Estimates from a network trained on simulations.

| Compound | Symmetry | System | Method | Remark | Result |
|---|---|---|---|---|---|
| Ba8Bi5S | Ama2 | - | ML-r2SCAN+rVV10 | - | predicted band gap 0.00 eV |
| hexagonal LaCa₂Ga₃(202̄1) slab | P6/mmm, No. 191 | - | ML-r²SCAN | - | work function Φ 3.06 eV |
| NaCl(100)/ZnO(112̄0) | - | - | ML-r2SCAN+rVV10 with HSE06 band edges | - | valence band offset (NaCl relative to ZnO) -1.46 eV |
| trigonal MoReOsC(0001) slab | P3m1, No. 156 | - | ML-r²SCAN | - | work function Φ 5.19 eV |
| tetragonal YIn(NbO₄)₂ | I4̄m2, No. 119 | - | ML-HSE06 | - | electronic part of the relative permittivity (εel) 3.91 |
| Fr2KYCl6 | P1 | - | ML-HSE06 | - | electronic part of the relative permittivity (εel) 2.56 |
| GaAs0.3125Sb0.6875/In0.3125Ga0.6875Sb on InAs(001) | - | - | ML-HSE06 + spin-orbit coupling | this method failed a lab check | conduction band offset (In₀.₃₁₂₅Ga₀.₆₈₇₅Sb relative to GaAs₀.₃₁₂₅Sb₀.₆₈₇₅) 0.22 eV |
| face-centered cubic palladium | - | isolated Si impurity | ML-r²SCAN | - | enthalpy of solution from the pure element -1.83 eV |
| Sb(0001) deposited on molybdenum disilicide-type WSi₂(110) | - | - | ML-r2SCAN+rVV10 | this method failed a lab check | W_sep 1.22 J/m² |
| amorphous Al₀.₆₂B₀.₂Si₀.₁₈O₀.₈₆N₀.₄₉ | - | - | ML-r2SCAN+rVV10 | a learned potential made the glass | density 2.86 g/cm^3 |
| orthorhombic SmTe₂S | Cmcm, No. 63 | - | ML-r²SCAN | - | intrinsic resistivity at 300 K 18.1 micro-ohm cm |
| NaF(100)/Au(100) interface, coincidence cell 4 | - | - | ML-r2SCAN+rVV10 | this method failed a lab check | W_sep 0.45 J/m² |